Compound & Space group & Method & Average electron effective mass [m0] \\
\hline
Br$_{6}$MnPb$_{2}$ & C2/m & ML-r2SCAN+U+rVV10 & 0.60 \\